# Output of a DFT surrogate for known or invented materials

La2Au6Ga3 (R-3c, rhombohedral)
functional: ML-r2SCAN
ω_p: 2.87 eV

MnCo2Ni3 (P-62m, hexagonal)
functional: ML-r2SCAN
ω_p: 5.67 eV

Zr3Ti2Ir3 (P6_3/mcm, hexagonal)
functional: ML-r2SCAN
ω_p: 2.66 eV

TiFeSi (P-62m)
functional: ML-r²SCAN+rVV10, from the Fermi surface
⟨ħω_p⟩: 2.19 eV

CaPt3Ni (P4mm)
functional: ML-r2SCAN
r2SCAN plasma frequency: 4.45 eV

Sr6PtAgAu2 (R3, rhombohedral)
functional: ML-r2SCAN
ω_p: 2.18 eV

Er2MgSn2 (P4/mbm, tetragonal)
functional: ML-r2SCAN
ω_p: 2.75 eV

Zr2Pt4ZnSi3 (P-4m2)
functional: ML-r2SCAN
ω_p: 3.84 eV

SrRu2Si2 (C2, monoclinic)
functional: ML-r2SCAN
ω_p: 1.57 eV

FeNiSn4 (P4/mcc)
functional: ML-r2SCAN
ω_p: 3.90 eV

Hf3Zn2 (C2/m, monoclinic)
functional: ML-r2SCAN
ω_p: 2.77 eV

Ca3In4Fe3NiPt4 (P3m1, trigonal)
functional: ML-r2SCAN
ω_p: 3.44 eV

BaPtAuGe (R3m, rhombohedral)
functional: ML-r2SCAN
ω_p: 4.81 eV

TaPaS4 (C2/m, monoclinic)
functional: ML-r²SCAN+rVV10
ω_p: 2.45 eV

BaSrAgGa (P-6m2, hexagonal)
functional: ML-r2SCAN
ω_p: 2.49 eV

Ca4PdBi2As2 (C2/m, monoclinic)
functional: ML-r²SCAN+rVV10
ω_p: 1.75 eV

Sr4Mg3Bi (R-3m, rhombohedral)
functional: ML-r2SCAN
ω_p: 3.07 eV

Mg6Sc3VGa3CoAg2 (P4/mmm, tetragonal)
functional: ML-r2SCAN
ω_p: 2.97 eV

La2MgAlSe5 (Cmc2_1, orthorhombic)
functional: ML-r2SCAN
ω_p: 1.96 eV

Ni3Au5 (Cmmm, orthorhombic)
functional: ML-r2SCAN
ω_p: 4.76 eV

Sc12Fe2Bi3Ru3W2 (P4/mbm, tetragonal)
functional: ML-r2SCAN
ω_p: 1.84 eV

LaSnIrZn2 (Imm2)
functional: ML-r2SCAN
ω_p: 4.44 eV

Ca2Pd2Cu (Fdd2)
functional: ML-r2SCAN
ω_p: 3.74 eV

Hf6Ta2AlPd3 (P4mm)
functional: ML-r2SCAN
ω_p: 3.82 eV